A fitted model's guesses for possibly hypothetical materials (not simulated directly).

We ran ML-r2SCAN+rVV10 on VWS8 [P1] (remark: without LO-TO splitting) and found that its highest Γ-point phonon frequency is 552 1/cm.

We ran ML-r2SCAN on La$_{2}$SiO$_{5}$ [I4$_{1}$/amd] (remark: without LO-TO splitting) and found that its highest Γ-point phonon frequency is 954 1/cm.